Approximate values: calculated results with some random noise added.

When substitutional gallium adjacent to a monovacancy in c-Si (remark: at or just beyond a band edge in HSE06) is treated with approximate DFT-HSE06, the (1-/2-) double acceptor level below the conduction band is 0.08 eV.
System: orthorhombic NiGe (011) on tetragonal Li2CN2 (101) (remark: this method failed a lab check: a barrier's change between two metals on one substrate); functional: approximate r²SCAN+rVV10 with HSE06 band edges; φBp: 2.5 eV.
Our approximate DFT-r2SCAN estimate of the interfacial segregation energy relative to bulk AlAs for the Bi-on-As substitutional defect at the interface of AlAs on (001)-oriented GaAs (0.78×10¹⁴ per cm²) is -0.32 eV.
In the approximate r²SCAN+rVV10 with HSE06 band edges description of Pm-3m RbAu(110) on P3121 BeF2(10-11), the hole barrier from the film into the substrate is about 8.32 eV.
The approximate DFT-r2SCAN minimum computed energy of the pair at 3.56 Å relative to the pair at its shortest separation (total charge +1) for a chlorine dopant on an oxygen site adjacent to an yttrium dopant on an aluminum site in alpha-Al2O3 (R-3c) is about 0.5 eV.
For the work of separation W_sep for a film of cubic Sr3BiN (100) on tetragonal SrMoO4 (001), the approximate r²SCAN+rVV10 value is 1.40 J/m2.
The entry for a vacancy of Al next to a vacancy of As in zinc-blende AlAs (F-43m) (remark: v_Al can rearrange into a lower defect) records the approximate DFT-HSE06 association energy (> 0 is attractive) for neutral pair from neutral constituents as 2.67 eV.
